an ML model of a dielectric-dependent hybrid+SOC predicts that a β-Al0.5In0.25Ga1.25O3/β-Al0.75In0.25GaO3 heterostructure, coherently strained to (010)-oriented β-Al0.5Ga1.5O3 (remark: this method failed a lab check) has an electron barrier from the first layer into the second of 0.3 eV.